Estimates for ideal, clean interfaces

HfTe3(001)/Rh2P(100) by ML-estimated r²SCAN+rVV10 -> work of separation 2.28 J/m²
ZrC(100)/Sc5Si3(10-10) by ML-estimated r²SCAN+rVV10 -> work of separation 2.26 J/m²
R-3m PdCoO2(0001) on P63/mmc Tb(10-11) by ML-estimated r²SCAN+rVV10 -> work of separation 5.8 J/m²
TaO2(100)/ScGe2(001) by ML-estimated r²SCAN+rVV10 -> work of separation 1 J/m²
Pnma Mg2SiO4(010) on P212121 Ag2GeO3(010) by ML-estimated r²SCAN+rVV10 -> work of separation 1.84 J/m²
R-3m Sr2NI(10-14) on P4mm BaTiO3(210) by ML-estimated r²SCAN+rVV10 -> work of separation 2.15 J/m²
Pd(111)/TaN(10-10) [P-6m2] by ML-estimated r²SCAN+rVV10 -> work of separation 2.66 J/m²
PdSi(111)/CuTe(001) by ML-estimated r²SCAN+rVV10 -> work of separation 0.81 J/m²
Ir(110)/BaSiF6(11-20) by ML-estimated r²SCAN+rVV10 (remark: this method failed a lab check: work of separation) -> work of separation 0.49 J/m²
Fm-3m Xe(110) on I-42d AgAlTe2(101) by ML-estimated r²SCAN+rVV10 -> work of separation 0.17 J/m²
YSe(100)/TbAs(100) by ML-estimated r²SCAN+rVV10 -> work of separation 1.49 J/m²
Pd4Se(001)/InF3(10-14) by ML-estimated r²SCAN+rVV10 (remark: this method failed a lab check: work of separation) -> work of separation 1.11 J/m²
FePt(001)/tetragonal PbTiO3(100) by ML-estimated r²SCAN+rVV10 (remark: this method failed a lab check: work of separation) -> work of separation 1.85 J/m²
Pm-3m MgAu(110) on F-43m GaN(110) by ML-estimated r²SCAN+rVV10 (remark: this method failed a lab check: work of separation) -> work of separation 2.46 J/m²
Fm-3m Pd(110) on P-6m2 WN(10-12) by ML-estimated r²SCAN+rVV10 -> work of separation 4.71 J/m²
P63/mmc WB2(0001) on Pm-3m Ba3SnO(100) by ML-estimated r²SCAN+rVV10 -> work of separation 2.15 J/m²